Pm$\bar{3}$m KZnF$_3$ (100) on R$\bar{3}$c FeBO$_3$ (0001) by ML-r²SCAN+rVV10 with HSE06 band edges -> valence band step from FeBO$_3$ to KZnF$_3$ -0.16 eV
Fm-3m Na2O(110) on Pmn21 AgCd2GaS4(010) by ML-r²SCAN+rVV10 with HSE06 band edges -> valence band step from AgCd$_2$GaS$_4$ to Na$_2$O -0.45 eV